Learned estimates of DFT results for known or invented materials (not calculations):

| compound | symmetry | functional | dip position in the reflection spectrum [nm] |
|---|---|---|---|
| Ba5CaRu4 | P4/mmm | ML-DFT-r2SCAN | 483 |
| Sc12Cr2As3S13 | Pm-3m | ML-DFT-r2SCAN | 601 |
| CoZnAs | P21/c | ML-DFT-r2SCAN | 471 |
| InFe28CuNi37 | I4mm | ML-DFT-r2SCAN | 565 |
| BaNiCuGa | P-6m2 | ML-DFT-r2SCAN | 532 |
| Zr3Ta9Ge6B2C4 | Amm2 | ML-DFT-r2SCAN | 501 |
| NaLa3ZrV2N5 | P63/mmc | ML-DFT-r2SCAN | 496 |
| BiScSe | P4/nmm | ML-DFT-r2SCAN | 491 |
| CaAgZnSi2 | I-4m2 | ML-DFT-r2SCAN | 596 |
| Y6Se5Zn | Cmmm | ML-DFT-r2SCAN | 417 |
| Bi2LaAg3 | P4/mmm | ML-DFT-r2SCAN | 522 |
| Ti6Al3Zn4Co2 | P4/mmm | ML-DFT-r2SCAN | 448 |